Predictions of a model fitted to DFT.

| crystal | functional | specific interface energy γi [J/m^2] |
|---|---|---|
| ZrN on InP(001) | ML-r²SCAN | 1.28 |
| AlP(110)/Hf5Sn3 interface | ML-r²SCAN | 0.39 |
| c-BN(001)/VNi2Ga interface | ML-r²SCAN | 4.04 |
| GaN(10-10)/ZrSi interface | ML-r²SCAN | 1.02 |
| O-terminated diamond(111)/ScB12 interface | ML-r²SCAN | -5.78 |
| Ag3Sn on O-terminated diamond(001) | ML-r²SCAN | -1.32 |
| Si(110)/Sc5Si3 interface, with segregated Pt | ML-r²SCAN | -0.06 |
| diamond(111)/Sc3CoC4 interface | ML-r²SCAN | 2.61 |